KAsF4 (Pmmn) was studied in ML-r2SCAN (remark: without LO-TO splitting), where its maximum zone-center phonon frequency (no LO-TO splitting) equals 627 cm^-1. Within ML-r2SCAN, K2NaC6N9 (P-1) (remark: without LO-TO splitting) is found to have a maximum zone-center phonon frequency (no LO-TO splitting) of 2323 cm^-1.